NiY2SiO6 [C2/m] by ML-r²SCAN+U → volume 10.7 Å³ per atom
AlPt3Y2 [P63/mmc] by ML-PBEsol → volume 17.9 Å³ per atom
Ca9TiCu3GeOs2 [Fm-3m] by ML-r2SCAN → volume 25.2 Å³ per atom
BiCrY3Te8 [Pnnn] by ML-r2SCAN → volume 31.0 Å³ per atom